Q: What does ML-r2SCAN+rVV10 with HSE06 band edges give for NaF(100) deposited on Pb2ZrTiO6(100) [perovskite (110)]?
A: The valence offset (film less substrate) is -3.66 eV.

Task: estimate the ML-r2SCAN+rVV10 with HSE06 band edges result for a terbium substitutional on bismuth (Tb(Bi)) in BiSbSe3 (Pnma) (in the growth that favours it most) (remark: further charges may be stable).
Answer: formation energy with Fermi level in mid gap 0.27 eV

Q: What does ML-r2SCAN+rVV10 with HSE06 band edges give for TaMoN(001) on top of MgAl2O4(111) (remark: this method failed a lab check)?
A: The electron barrier is 2.46 eV.

Task: estimate the ML-r2SCAN+rVV10 with HSE06 band edges result for the 1L GaSe/Ta2Se interface (remark: this method failed a lab check).
Answer: electron barrier 0.50 eV

Task: estimate the ML-r²SCAN result for CoCd2 (Fm-3m).
Answer: bulk modulus 78 GPa

Task: estimate the ML-r2SCAN+rVV10 result for Ba2Pd4BiSb3 (P-4m2).
Answer: energy of formation -0.81 eV/atom

Q: What does ML-HSE06 give for K4Tl8La4SeS11 (Pm)?
A: The estimated band gap is 2.13 eV.

Q: What does ML-r2SCAN+rVV10 with HSE06 band edges give for V2AlC(0001) on top of NaBr(100) (remark: this method failed a lab check)?
A: The electron barrier is 0.57 eV.

Q: What does ML-r²SCAN give for ZrTaZn6Co42Ni7Pt7 (C2/m)?
A: The estimated band gap is 0.00 eV.

Q: What does ML-r2SCAN+rVV10 give for amorphous Cr66Si19Ca15 oxide (remark: a learned potential made the glass)?
A: The Young's modulus is 46.5 GPa.

Q: What does ML-r²SCAN give for Ba7Pd4Zn (Cm)?
A: The plasma frequency is 1.72 eV.

Task: estimate the ML-HSE06 result for SrCu2S4 (Pbcm).
Answer: energy of formation -0.77 eV/atom